compound; symmetry; case; method; result
Sr6ZnZr(BO3)6; R-3; (11-20) surface, from the bulk band edges; ML-hybrid DFT (HSE06); conduction band minimum below the vacuum level -0.98 eV
HfVSe4; C2/m; -; ML-r2SCAN+rVV10; transverse speed of sound 1.83 km/s
Mn2Pd5; C2/m; -; ML-DFT (r2SCAN); localised surface plasmon Q factor (−ε1/ε2) for 633 nm light 0.13
Li3Ag; Cm; -; ML-DFT (r2SCAN); longitudinal wave velocity 3.57 km/s